compound, symmetry, system, functional, four-phonon share of heat-carrying phonon scattering in per cent
GaNi2Hf2Sb, P31, at a temperature of 300 K, ML-DFT (r2SCAN), 2.57
HfSn2S4, Pbam, at a temperature of 300 K, ML-r2SCAN+rVV10, 15.6
Sr3SeS2, Immm, at a temperature of 300 K, ML-r2SCAN+rVV10, 8.5
Be3B8O6N6, Pmm2, at a temperature of 300 K, ML-DFT (r2SCAN), 7.7
Sr4RhTaO8, Cmmm, at 300 K, ML-DFT (r2SCAN), 20.3
Mn2ErO5, Pbam, at a temperature of 300 K, ML-r2SCAN+U, 3.52
MnY2Se4, Fd-3m, at a temperature of 300 K, ML-r2SCAN+rVV10, 9.3
ScNiDy3S7, P63, at a temperature of 300 K, ML-DFT (r2SCAN), 5.46
C10H13BiCl2O2, P-1, at 300 K, ML-DFT (r2SCAN), 18.9
TcNaRbH9, P-421m, at a temperature of 300 K, ML-DFT (r2SCAN), 13.2
Ag2SiSe2O, Cmc21, at 300 K, ML-DFT (r2SCAN), 30.4
PtRaTeO6, P312, at a temperature of 300 K, ML-DFT (r2SCAN), 6.9
Ti4ZrSr5O15, P4/mmm, at a temperature of 300 K, ML-DFT (r2SCAN), 16.8
TiThBa2O6, P4mm, at a temperature of 300 K, ML-DFT (r2SCAN), 15.0
CaSrAsO4F, C2/c, at a temperature of 300 K, ML-DFT (r2SCAN), 20.0
BaSrMgMoO6, F-43m, at 300 K, ML-DFT (r2SCAN), 20.5